Predictions of a model fitted to DFT (not simulated directly).

Compound, Space group, Functional, Plasma frequency ω_p [eV]
La6Ta3Al20Fe3, P-1, ML-r2SCAN meta-GGA, 1.7
Cu18Ni2Ir6Pd3Au6, C2/m, ML-r2SCAN meta-GGA, 3.8
RuSi3, Cmce, ML-r2SCAN meta-GGA, 2.2
Cr4PbSe8, F-43m, ML-r2SCAN meta-GGA, 1.3